Rough figures, taken from calculations and perturbed at random.

In this work, the dopant–vacancy binding energy (positive for a bound pair) for diffusion of the Ge_Mo-V_Mo complex in bcc molybdenum at the approximate DFT-r2SCAN level is 0.5 eV.
In the approximate DFT-r2SCAN description of Zr migration by the vacancy mechanism in Rh (Fm-3m, fcc, on Rh's site, paired with a vacancy of Rh), the dopant–vacancy binding energy (positive for a bound pair) is 0.2 eV.
We report the approximate DFT-r2SCAN dopant–vacancy binding energy (positive for a bound pair) for diffusion of the Co_Ni-V_Ni complex in fcc nickel as -0.01 eV.
When W migration by the vacancy mechanism in Ru (P63/mmc, hcp, on Ru's site, paired with a vacancy of Ru) is treated with approximate DFT-r2SCAN, the dopant–vacancy binding energy (positive for a bound pair) is -0.02 eV.
In the case of Ga migration by the vacancy mechanism in W (Im-3m, bcc, on W's site, paired with a vacancy of W), the dopant–vacancy binding energy (positive for a bound pair) from approximate DFT-r2SCAN is about 0.5 eV.
In the case of diffusion of the Ag_Al-V_Al complex in fcc aluminum, the dopant–vacancy binding energy (positive for a bound pair) from approximate DFT-r2SCAN is about 0.12 eV.
Turning to diffusion of the Pt_Ni-V_Ni complex in fcc nickel, the approximate DFT-r2SCAN dopant–vacancy binding energy (positive for a bound pair) amounts to 0.16 eV.
For a system consisting of diffusion of the Zn_Ag-V_Ag complex in fcc silver, the approximate DFT-r2SCAN dopant–vacancy binding energy (positive for a bound pair) is about 0.12 eV.
What does approximate DFT-r2SCAN give for the dopant–vacancy binding energy (positive for a bound pair) of diffusion of the In_Au-V_Au complex in fcc gold? 0.2 eV.
The approximate DFT-r2SCAN data give the dopant–vacancy binding energy (positive for a bound pair) for diffusion of the Si_Ni-V_Ni complex in fcc nickel as about 0.2 eV.
When diffusion of the Nb_Ag-V_Ag complex in fcc silver is treated with approximate DFT-r2SCAN, the dopant–vacancy binding energy (positive for a bound pair) is about 0.0 eV.
Question: For diffusion of the Sn_Ru-V_Ru complex in hcp ruthenium, what is the dopant–vacancy binding energy (positive for a bound pair) in approximate DFT-r2SCAN? Answer: 0.55 eV.
The table lists the approximate DFT-r2SCAN dopant–vacancy binding energy (positive for a bound pair) for Zn migration by the vacancy mechanism in Ti (P63/mmc, hcp, on Ti's site, paired with a vacancy of Ti) as 0.0 eV.
Approximate DFT-r2SCAN dopant–vacancy binding energy (positive for a bound pair) for diffusion of the Mn_Nb-V_Nb complex in bcc niobium: 0.21 eV.
For diffusion of the Cr_Ti-V_Ti complex in hcp titanium, the dopant–vacancy binding energy (positive for a bound pair) at the approximate DFT-r2SCAN level of theory is about 0.15 eV.
Applied to diffusion of the Nb_Ni-V_Ni complex in fcc nickel, approximate DFT-r2SCAN gives the dopant–vacancy binding energy (positive for a bound pair) as about 0.16 eV.
The predicted dopant–vacancy binding energy (positive for a bound pair) for diffusion of the Ag_Ta-V_Ta complex in bcc tantalum, using approximate DFT-r2SCAN, is about 0.26 eV.
Note that the approximate DFT-r2SCAN dopant–vacancy binding energy (positive for a bound pair) for diffusion of the Si_Mo-V_Mo complex in bcc molybdenum is 0.2 eV.
